Machine-learning estimates (not first-principles results).

| formula | functional | remark | mass per unit volume [g/cm3] |
|---|---|---|---|
| a-Sn₀.₆₆Ti₀.₂₈In₀.₀₆O₁.₉₇ | ML-r2SCAN+rVV10 | a learned potential made the glass | 5.9 |